Estimates from a network trained on simulations for real and hypothetical materials

With ML-DFT-r2SCAN, we obtain for largely disordered HfNi deposited on a-Al₂O₃ (remark: a learned potential made the glass; this method failed a lab check) an effective work function of 3.7 eV.

Calculations on CrFe deposited on a-HfO₂ with ML-DFT-r2SCAN (remark: a learned potential made the glass; this method failed a lab check) yield an effective work function of 4.0 eV.

Calculations on Re₃Zr deposited on a-ZrO₂, with 7 interfacial O atoms per nm² with ML-DFT-r2SCAN (remark: a learned potential made the glass; this method failed a lab check) yield an effective work function of 4.1 eV.

Calculations on Re3Ru on amorphous HfSiO4 with 2 O/nm² between them with ML-DFT-r2SCAN (remark: a learned potential made the glass; this method failed a lab check) yield an effective work function of 4.7 eV.

With ML-DFT-r2SCAN, we obtain for crystalline MoTi deposited on a-Al₂O₃ (remark: a learned potential made the glass; this method failed a lab check) an effective work function of 4.0 eV.

Calculations on Ta₃Sc deposited on a-Al₂O₃ with ML-DFT-r2SCAN (remark: a learned potential made the glass; this method failed a lab check) yield an effective work function of 3.6 eV.

With ML-DFT-r2SCAN, we obtain for LuW deposited on a-ZrO₂, with 4.5 interfacial O atoms per nm² (remark: a learned potential made the glass; this method failed a lab check) an effective work function of 3.5 eV.

With ML-DFT-r2SCAN, we obtain for Y₃Ga deposited on a-Al₂O₃, with 7 interfacial O atoms per nm² (remark: a learned potential made the glass; this method failed a lab check) an effective work function of 3.2 eV.

With ML-DFT-r2SCAN, we obtain for crystalline Rh deposited on a-ZrO₂ (remark: a learned potential made the glass; this method failed a lab check) an effective work function of 4.9 eV.

With ML-DFT-r2SCAN, we obtain for Co₃Ir deposited on a-Al₂O₃ (remark: a learned potential made the glass; this method failed a lab check) an effective work function of 4.6 eV.

Calculations on ReIn deposited on a-HfO₂ with ML-DFT-r2SCAN (remark: a learned potential made the glass; this method failed a lab check) yield an effective work function of 4.0 eV.

With ML-DFT-r2SCAN, we obtain for Au₃Cr deposited on a-HfSiO₄ (remark: a learned potential made the glass; this method failed a lab check) an effective work function of 4.7 eV.

Calculations on CuMo deposited on a-ZrO₂, with 7 interfacial O atoms per nm² with ML-DFT-r2SCAN (remark: a learned potential made the glass; this method failed a lab check) yield an effective work function of 4.7 eV.

Calculations on crystalline HfZrN₂ deposited on a-ZrO₂ with ML-DFT-r2SCAN (remark: a learned potential made the glass; this method failed a lab check) yield an effective work function of 3.6 eV.

Calculations on crystalline TaZr on amorphous HfO2 with 4.5 O/nm² between them with ML-DFT-r2SCAN (remark: a learned potential made the glass; this method failed a lab check) yield an effective work function of 3.6 eV.

With ML-DFT-r2SCAN, we obtain for CaIr deposited on a-ZrO₂ (remark: a learned potential made the glass; this method failed a lab check) an effective work function of 3.6 eV.